At the ML-r²SCAN level, La2Mg3Pd2 (C2/m) shows a ΔEf of -0.6 eV atom⁻¹. According to ML-r2SCAN+rVV10, ScSb3Te6 (#11) has a ΔEf of -0.4 eV atom⁻¹.